Machine-learning estimates, not calculations

When Fe on Al's site next to interstitial Cu in alpha-Al2O3 [R-3c] is calculated with estimated HSE, the binding energy (positive if they attract) (Fe_Al(0) + Cu_i(+2) → Fe_Al–Cu_i(+2)) is 0.39 eV.
When Ptᵢ diffusion in zinc-blende GaSb [F4̄3m, no. 216] (q=+1) is calculated with ML-HSE, the migration barrier is 0.43 eV.
When Cu on Ca's site next to Ti on Ca's site in CaF2 [Fm-3m] is calculated with surrogate HSE (remark: shallow levels aren't counted), the transition level above valence band (-1/-3) is 8.84 eV.
When Cuᵢ diffusion in zinc-blende GaP [F4̄3m, no. 216] (q=+2) is calculated with ML-predicted HSE, the migration barrier is 0.61 eV.
We ran ML-predicted HSE on Agᵢ diffusion in diamond-cubic C [Fd3̄m, no. 227] (q=0) and found that its migration barrier is 2.04 eV.
When the O-F pair (O_C–F_C) in 4H-SiC is calculated with ML-estimated HSE, the binding energy (positive if they attract) (F_C(0) + O_C(0) → F_C–O_C(0)) is 1.57 eV.
We ran surrogate HSE on the F-Sn pair (Fᵢ–Sn_Zr) in monoclinic ZrO₂ [P2₁/c, no. 14] and found that its binding energy (positive if they attract) (Sn_Zr(-2) + F_i(-1) → Sn_Zr–F_i(-3)) is 0.04 eV.
When the Mn-Nb pair (Mnᵢ–Nb_Hf) in monoclinic HfO₂ [P2₁/c, no. 14] is calculated with surrogate HSE (remark: shallow levels aren't counted), the transition level above valence band (+5/+4) is 1.17 eV.
We ran ML-estimated HSE on the Mn-As pair (Mn_Al–As_Al) in wurtzite AlN (remark: shallow levels aren't counted) and found that its transition level above valence band (+2/+1) is 1.19 eV.
We ran estimated HSE on Cl on N's site next to Sn on Ga's site in wurtzite GaN [P63mc] (remark: shallow levels aren't counted) and found that its transition level above valence band (+3/+1) is 2.13 eV.
We ran ML-estimated HSE on the Mo-Hf pair (Mo_W–Hf_W) in 2H-WS₂ [P6₃/mmc, no. 194] and found that its binding energy (positive if they attract) (Hf_W(0) + Mo_W(0) → Hf_W–Mo_W(0)) is -0.1 eV.
When the Cu-vacancy pair (Cuᵢ–V_Ge) in zinc-blende SiGe (an ordered alloy) is calculated with ML-HSE (remark: shallow levels aren't counted), the transition level above valence band (+1/0) is 0.07 eV.
When the vacancy-La pair (V_Ga–La_Ga) in zinc-blende GaAs [F4̄3m, no. 216] is calculated with ML-predicted HSE, the binding energy (positive if they attract) (La_Ga(0) + v_Ga(-2) → La_Ga–v_Ga(-2)) is 0.52 eV.
We ran ML-predicted HSE on the Li-vacancy pair (Liᵢ–V_Ga) in monoclinic Ga₂O₃ (remark: shallow levels aren't counted) and found that its transition level below conduction band (-1/-2) is 2.47 eV.
We ran ML-r²SCAN on Nᵢ diffusion in tetragonal SrTiO₃ [I4/mcm, no. 140] (q=+1) and found that its migration barrier is 1.14 eV.
When Y on Hf's site next to Zr on Hf's site in HfZrO4 [Pc] (an ordered alloy) is calculated with estimated HSE, the binding energy (positive if they attract) (Fermi level at the host's own trapped hole's level) is 0.08 eV.
We ran ML-HSE on I on Te's site next to interstitial K in zinc-blende CdTe [F-43m] and found that its binding energy (positive if they attract) (I_Te(+1) + K_i(+1) + 2 e⁻ → I_Te–K_i(0)) is -0.16 eV.
We ran ML-HSE on interstitial N next to interstitial Ni in hexagonal La2O3 [P-3m1] and found that its binding energy (positive if they attract) (N_i(-1) + Ni_i(+1) → N_i–Ni_i(0)) is 0.71 eV.
We ran surrogate HSE on the C-C pair (C_O–C_Mg) in B1 MgO and found that its binding energy (positive if they attract) (between neutral defects) is 6.43 eV.
We ran surrogate r²SCAN on Crᵢ diffusion in rutile TiO₂ [P4₂/mnm, no. 136] (q=+2) and found that its migration barrier is 1.19 eV.
We ran ML-predicted HSE on the Co-Si pair (Coᵢ–Si_Ce) in ceria (CeO₂) [Fm3̄m, no. 225] and found that its binding energy (positive if they attract) (between neutral defects) is 1.16 eV.
We ran surrogate HSE on the W-As pair (W_Zn–As_O) in InGaZnO₄ [P2/m, no. 10] (an ordered alloy) (remark: shallow levels aren't counted) and found that its transition level above valence band (+5/+3) is 0.62 eV.
When Bᵢ diffusion in bixbyite Y₂O₃ [Ia3̄, no. 206] (q=-1) is calculated with ML-predicted HSE, the migration barrier is 1.79 eV.
When vacancy-assisted diffusion of substitutional Te on O sites in zircon-type HfSiO₄ [I4₁/amd, no. 141] (q=+2) is calculated with surrogate r²SCAN, the migration barrier is 3.25 eV.